Estimates from a network trained on simulations for real and hypothetical materials (not calculations):

We ran ML-r²SCAN on a neutral C vacancy defect in samarium molybdenum carbide Sm5Mo7C12 (C2/m, no. 12) (C-rich conditions) and found that its defect formation energy is 0.6 eV.
When PbI2 monolayer/Ag(100) is calculated with ML-r2SCAN+rVV10 with HSE06 band edges (remark: this method failed a lab check), the electron barrier is -0.2 eV.
When the barium manganese indium oxide Ba8Mn5InO17 (Pc, no. 7) is calculated with ML-HSE06, the estimated band gap is 2.9 eV.
We ran ML-r2SCAN+rVV10 on non-crystalline Si0.64Mg0.3Zr0.06O1.7 (remark: a learned potential made the glass) and found that its density is 2.7 g/cm³.
We ran ML-r2SCAN+rVV10 on the CuZn(110)–Li2O(110) interface (remark: this method failed a lab check) and found that its work of separation is 1.0 J/m².
When non-crystalline aluminum silicon oxynitride (Si/(Al+Si) = 0.4, N/(N+O) = 0.28) is calculated with ML-r2SCAN+rVV10 (remark: a learned potential made the glass), the formation energy is -2.5 eV/atom.
When As2BiNi13S18 (P-31m, no. 162) is calculated with ML-r²SCAN, the shear modulus is 47 GPa.
We ran ML-HSE06 on Be vacancy in La2Be2GeO7 (P-421m) (remark: further charges may be stable) and found that its transition level above valence band (0/-1) is 1.7 eV.
We ran ML-r²SCAN on a film of YH2 on GaN(10-10) and found that its interface energy is 0.5 J/m².
When Ag16B15ScSe32 (I-4, no. 82) is calculated with ML-HSE06+D3, the estimated band gap is 2.6 eV.
When N substituting for C in B4C (R-3m, no. 166) is calculated with ML-r2SCAN with HSE06 band edges (remark: further charges may be stable), the transition level above valence band (+1/0) is 1.5 eV.
When Pd2Si(0001) on an AgInO2(01-12) substrate is calculated with ML-r2SCAN+rVV10 with HSE06 band edges (remark: this method failed a lab check), the electron barrier is 0.0 eV.
We ran ML-r2SCAN with HSE06's shift on non-crystalline Ti0.42Zr0.31La0.27O1.865 (remark: a learned potential made the glass; this method failed a lab check) and found that its estimated Tauc gap is 4.4 eV.
We ran ML-r2SCAN+rVV10 with HSE06 band edges on BaZnF4(010) covered by Na2O(111), fit 2 and found that its valence offset (film less substrate) is 4.4 eV.
When Bi2GeO5(100) covered by BaZrO3(110) is calculated with ML-r2SCAN+rVV10 with HSE06 band edges, the valence offset (film less substrate) is -0.1 eV.
We ran an ML model of a dielectric-dependent hybrid+SOC on the La0.5Bi0.5LuO3/KTaO3 heterojunction on GdScO3(001) (remark: this method failed a lab check) and found that its hole barrier from the first layer into the second is 1.2 eV.
We ran ML-HSE06 on PRbS2Se (Immm, no. 71) and found that its estimated band gap is 2.3 eV.
We ran ML-r2SCAN+rVV10 on GeSe monolayer/NbC(100) and found that its unrelaxed work of separation is 0.8 J/m².
When C11H13BrO3 (C2) is calculated with ML-r2SCAN and r2SCAN+rVV10, the static permittivity is 3.7.
We ran ML-HSE06 on the strontium niobium oxide Sr5Nb2O12 (C2/m, no. 12) and found that its electronic permittivity is 3.6.
We ran ML-r²SCAN on the scandium gallium oxide ScGa3O6 (Pna21, no. 33) (temperature: 300 K) and found that its isotopically pure lattice thermal conductivity is 2.7 W/(m K).
We ran ML-r2SCAN with HSE06's shift on non-crystalline Y0.39Ta0.36Hf0.25O1.985 (remark: a learned potential made the glass; this method failed a lab check) and found that its estimated Tauc gap is 5.0 eV.
When the ZnTe(100)/Ca4As2O(001) interface is calculated with ML-r2SCAN+rVV10 (remark: this method failed a lab check), the work of separation is 0.9 J/m².
We ran ML-r²SCAN on Ni6PdSi5 (Immm, no. 71) and found that its plasma frequency is 4.3 eV.
We ran ML-HSE06 on the thallium iron bromide Tl2FeBr4 (P21, no. 4) and found that its estimated band gap is 3.3 eV.
When interstitial H in BP (F-43m) is calculated with ML-HSE06 (remark: further charges may be stable), the transition level above valence band (0/-1) is 1.5 eV.
We ran ML-r2SCAN+rVV10 on the (100) surface of In3Si4P3Ru2 (Cmcm) and found that its surface energy is 1.1 J/m².
We ran ML-r²SCAN on YCu5Ga2 (Immm) and found that its bulk modulus is 114 GPa.
When the (210) facet of ordered In0.25Al0.75P (P-43m, no. 215) (from the bulk band edges) is calculated with ML-r²SCAN, the ionization potential is 5.6 eV.
We ran ML-r²SCAN on Cu5FO4 (P-1, no. 2) (temperature: 300 K) and found that its isotopically pure lattice thermal conductivity is 9 W/(m K).
When ordered NdTe0.2Se0.8 (C2/m, no. 12) is calculated with ML-HSE06 (remark: 4f levels left out), the estimated band gap is 0.0 eV.
When FeLiO10Pm2V2 (P2/c, no. 13) is calculated with ML-r²SCAN, the electronic permittivity is 4.5.